Approximate values from a learned model (not first-principles results).

Crystal  Space group  Case  Method  Result
AsBa3Na3Sb2  P-62m, #189  -  ML-r2SCAN+rVV10  mean lattice thermal conductivity with one isotope of each element at 300 K by the Boltzmann equation in r2SCAN 1.6 W/(m K)
SrSi3O7  P4122  -  ML-r2SCAN  mean lattice thermal conductivity with one isotope of each element at 300 K by the Boltzmann equation in r2SCAN 2.4 W/(m K)
AlAuN2  Pmc21, #26  T/K = 300  ML-r2SCAN  isotopically pure lattice thermal conductivity 64 W/(m K)
CuVS2  R3m  temperature: 300  ML-r2SCAN  mean lattice thermal conductivity with one isotope of each element at 300 K by the Boltzmann equation in r2SCAN 4 W/(m K)
H3MgRb  I4/mmm, #139  T/K = 300  ML-r2SCAN  isotopically pure lattice thermal conductivity 8 W/(m K)
CsPrTe2  I-42d  at 300 K  ML-r2SCAN+rVV10  isotopically pure lattice thermal conductivity 0.6 W/(m K)
Fr3TcO3  P21/m  at 300 K  ML-r2SCAN  isotopically pure lattice thermal conductivity 0.7 W/(m K)
FTeTl  P4/nmm, #129  T/K = 300  ML-r2SCAN  isotopically pure lattice thermal conductivity 0.7 W/(m K)
Ag2Cs2GaInS2Se6  P1, #1  T/K = 300  ML-r2SCAN+rVV10  isotopically pure lattice thermal conductivity 0.3 W/(m K)
Rb5Y4Si4O16F  I-4  at 300 K  ML-r2SCAN  isotopically pure lattice thermal conductivity 2.2 W/(m K)
GaMg2O6Ta  R3, #146  temperature: 300  ML-r2SCAN  mean lattice thermal conductivity with one isotope of each element at 300 K by the Boltzmann equation in r2SCAN 7 W/(m K)
CrO4Ta  C2/m, #12  T/K = 300  ML-r2SCAN+U  isotopically pure lattice thermal conductivity 20 W/(m K)
Ag3As12Ge4KSi6  R3m, #160  temperature: 300  ML-r2SCAN+rVV10  mean lattice thermal conductivity with one isotope of each element at 300 K by the Boltzmann equation in r2SCAN 1.2 W/(m K)
Ge2Li2Te3  Cm, #8  T/K = 300  ML-r2SCAN  isotopically pure lattice thermal conductivity 1.2 W/(m K)
BGaLi2Se4  I-4, #82  T/K = 300  ML-r2SCAN  isotopically pure lattice thermal conductivity 8 W/(m K)
Ag6B2Cd3SSn3Te12  P-1, #2  temperature: 300  ML-r2SCAN  mean lattice thermal conductivity with one isotope of each element at 300 K by the Boltzmann equation in r2SCAN 0.4 W/(m K)
AgAlCdF6  P1, #1  T/K = 300  ML-r2SCAN  isotopically pure lattice thermal conductivity 1.2 W/(m K)
BaCeLi2STe3  P-1, #2  -  ML-r2SCAN  mean lattice thermal conductivity with one isotope of each element at 300 K by the Boltzmann equation in r2SCAN 1.6 W/(m K)
BiLu3O6  Ia-3, #206  T/K = 300  ML-r2SCAN  isotopically pure lattice thermal conductivity 4 W/(m K)
Ge2Hg3Rb4Se12Zn3  C2/c, #15  temperature: 300  ML-r2SCAN  mean lattice thermal conductivity with one isotope of each element at 300 K by the Boltzmann equation in r2SCAN 0.32 W/(m K)
ILi2Na3O6  C2/m, #12  T/K = 300  ML-r2SCAN  isotopically pure lattice thermal conductivity 3.0 W/(m K)
GeH2O8Tb2Te2  I4/mmm, #139  T/K = 300  ML-r2SCAN  isotopically pure lattice thermal conductivity 3.2 W/(m K)
Ga4Ge5In6Te20  Cmc21, #36  -  ML-r2SCAN  mean lattice thermal conductivity with one isotope of each element at 300 K by the Boltzmann equation in r2SCAN 0.9 W/(m K)
C11H15N3O3S  P-1, #2  -  ML-r2SCAN  mean lattice thermal conductivity with one isotope of each element at 300 K by the Boltzmann equation in r2SCAN 1.4 W/(m K)